# ML estimates for materials that may not exist (not simulated directly)

ML-r2SCAN meta-GGA run on a-SiO2/holmium oxide/a-HfO2 heterostructure (remark: a learned potential made the glass; this method failed a lab check; the HfO2 is largely crystalline) finished: ΔV_T = -0.34 V
ML-r2SCAN meta-GGA run on amorphous SiO2/HfO2 with an oxide layer of 75% Ti and 25% Ca (remark: a learned potential made the glass; this method failed a lab check; the HfO2 is largely crystalline) finished: ΔV_T = -0.27 V
ML-r2SCAN meta-GGA run on amorphous SiO2/HfO2 with a mixed-oxide dipole layer (50% Ba, 50% Sc, 3.6×10¹⁴ cations/cm²) (remark: a learned potential made the glass; this method failed a lab check; the HfO2 is largely crystalline) finished: ΔV_T = -0.87 V
ML-r2SCAN meta-GGA run on a-SiO2/a-HfO2 interface with Cs–Ti oxide interlayer (cation ratio 75:25) (remark: a learned potential made the glass; this method failed a lab check; the HfO2 is largely crystalline) finished: ΔV_T = -1.72 V
ML-r2SCAN meta-GGA run on a-SiO2/a-HfO2 interface with Ca–La oxide interlayer (cation ratio 50:50) (remark: a learned potential made the glass; this method failed a lab check; the HfO2 is largely crystalline) finished: ΔV_T = -0.79 V
ML-r2SCAN meta-GGA run on a-SiO2/a-HfO2 interface with Rb–Ta oxide interlayer (cation ratio 50:50) (remark: a learned potential made the glass; this method failed a lab check; the HfO2 is largely crystalline) finished: ΔV_T = -1.18 V
ML-r2SCAN meta-GGA run on a-SiO2/a-HfO2 interface with Ti–Hg oxide interlayer (cation ratio 75:25) (remark: a learned potential made the glass; this method failed a lab check; the HfO2 is largely crystalline) finished: ΔV_T = -0.43 V
ML-r2SCAN meta-GGA run on a-SiO2/a-HfO2 interface with Be–Ga oxide interlayer (cation ratio 50:50) (remark: a learned potential made the glass; this method failed a lab check; the HfO2 is largely crystalline) finished: ΔV_T = 0.13 V
ML-r2SCAN meta-GGA run on a-SiO2/a-HfO2 interface with W–Ta oxide interlayer (cation ratio 75:25) (remark: a learned potential made the glass; this method failed a lab check; the HfO2 is largely crystalline) finished: ΔV_T = -0.22 V
ML-r2SCAN meta-GGA run on a-SiO2/a-HfO2 interface with In–Th oxide interlayer (cation ratio 50:50) (remark: a learned potential made the glass; this method failed a lab check; the HfO2 is largely crystalline) finished: ΔV_T = -0.21 V
ML-r2SCAN meta-GGA run on a-SiO2/a-HfO2 interface with Ta–Tl oxide interlayer (cation ratio 75:25) (remark: a learned potential made the glass; this method failed a lab check; the HfO2 is largely crystalline) finished: ΔV_T = -0.45 V
ML-r2SCAN meta-GGA run on a-SiO2/a-HfO2 interface with Ge–Nb oxide interlayer (cation ratio 75:25) (remark: a learned potential made the glass; this method failed a lab check; the HfO2 is largely crystalline) finished: ΔV_T = -0.10 V
ML-r2SCAN meta-GGA run on a-SiO2/a-HfO2 interface with Ti–Y oxide interlayer (cation ratio 75:25) (remark: a learned potential made the glass; this method failed a lab check; the HfO2 is largely crystalline) finished: ΔV_T = -0.12 V
ML-r2SCAN meta-GGA run on a-SiO2/a-HfO2 interface with Zr–Th oxide interlayer (cation ratio 75:25) (remark: a learned potential made the glass; this method failed a lab check; the HfO2 is largely crystalline) finished: ΔV_T = -0.18 V
ML-r2SCAN meta-GGA run on amorphous SiO2/HfO2 with an oxide layer of 50% Dy and 50% Ca, at 3.6×10¹⁴ cations/cm² (remark: a learned potential made the glass; this method failed a lab check; the HfO2 is largely crystalline) finished: ΔV_T = -0.67 V
ML-r2SCAN meta-GGA run on a-SiO2/a-HfO2 interface with La–Mo oxide interlayer (cation ratio 75:25) (remark: a learned potential made the glass; this method failed a lab check; the HfO2 is largely crystalline) finished: ΔV_T = -0.52 V
ML-r2SCAN meta-GGA run on a-SiO2/a-HfO2 interface with Ce–Tm oxide interlayer (cation ratio 50:50) (remark: a learned potential made the glass; this method failed a lab check; the HfO2 is largely crystalline) finished: ΔV_T = -0.38 V
ML-r2SCAN meta-GGA run on amorphous SiO2/HfO2 with an oxide layer of 50% W and 50% Mg, at 10.9×10¹⁴ cations/cm² (remark: a learned potential made the glass; this method failed a lab check; the HfO2 is largely crystalline) finished: ΔV_T = -0.21 V
ML-r2SCAN meta-GGA run on a-SiO2/a-HfO2 interface with Zr–Al oxide interlayer (cation ratio 75:25) (remark: a learned potential made the glass; this method failed a lab check; the HfO2 is largely crystalline) finished: ΔV_T = -0.03 V
ML-r2SCAN meta-GGA run on amorphous SiO2/HfO2 with a mixed-oxide dipole layer (50% Mo, 50% Zr, 10.9×10¹⁴ cations/cm²) (remark: a learned potential made the glass; this method failed a lab check; the HfO2 is largely crystalline) finished: ΔV_T = -0.18 V
ML-r2SCAN meta-GGA run on a-SiO2/a-HfO2 interface with Sc–Nb oxide interlayer (cation ratio 50:50) (remark: a learned potential made the glass; this method failed a lab check; the HfO2 is largely crystalline) finished: ΔV_T = -0.11 V
ML-r2SCAN meta-GGA run on a-SiO2/a-HfO2 interface with Ca–Ge oxide interlayer (cation ratio 75:25) (remark: a learned potential made the glass; this method failed a lab check; the HfO2 is largely crystalline) finished: ΔV_T = -0.69 V
ML-r2SCAN meta-GGA run on amorphous SiO2/HfO2 with an oxide layer of Sn, at 10.9×10¹⁴ cations/cm² (remark: a learned potential made the glass; this method failed a lab check; the HfO2 is largely crystalline) finished: ΔV_T = -0.02 V
ML-r2SCAN meta-GGA run on amorphous SiO2/HfO2 with a mixed-oxide dipole layer (50% Mg, 50% Ti, 10.9×10¹⁴ cations/cm²) (remark: a learned potential made the glass; this method failed a lab check; the HfO2 is largely crystalline) finished: ΔV_T = -0.18 V
ML-r2SCAN meta-GGA run on a-SiO2/a-HfO2 interface with Y–Pr oxide interlayer (cation ratio 75:25) (remark: a learned potential made the glass; this method failed a lab check; the HfO2 is largely crystalline) finished: ΔV_T = -0.46 V
ML-r2SCAN meta-GGA run on a-SiO2/a-HfO2 interface with Gd–Li oxide interlayer (cation ratio 75:25) (remark: a learned potential made the glass; this method failed a lab check; the HfO2 is largely crystalline) finished: ΔV_T = -0.62 V
ML-r2SCAN meta-GGA run on a-SiO2/a-HfO2 interface with B–Sc oxide interlayer (cation ratio 75:25) (remark: a learned potential made the glass; this method failed a lab check; the HfO2 is largely crystalline) finished: ΔV_T = -0.19 V
ML-r2SCAN meta-GGA run on a-SiO2/a-HfO2 interface with Yb–Pb oxide interlayer (cation ratio 75:25) (remark: a learned potential made the glass; this method failed a lab check; the HfO2 is largely crystalline) finished: ΔV_T = -0.45 V
ML-r2SCAN meta-GGA run on amorphous SiO2/HfO2 with an oxide layer of 50% Lu and 50% Mo (remark: a learned potential made the glass; this method failed a lab check; the HfO2 is largely crystalline) finished: ΔV_T = -0.12 V
ML-r2SCAN meta-GGA run on amorphous SiO2/HfO2 with an oxide layer of 75% Th and 25% Y (remark: a learned potential made the glass; this method failed a lab check; the HfO2 is largely crystalline) finished: ΔV_T = -0.38 V
ML-r2SCAN meta-GGA run on a-SiO2/a-HfO2 interface with Na–Sr oxide interlayer (cation ratio 50:50) (remark: a learned potential made the glass; this method failed a lab check; the HfO2 is largely crystalline) finished: ΔV_T = -1.42 V
ML-r2SCAN meta-GGA run on a-SiO2/a-HfO2 interface with Ge–Ga oxide interlayer (cation ratio 75:25) (remark: a learned potential made the glass; this method failed a lab check; the HfO2 is largely crystalline) finished: ΔV_T = -0.01 V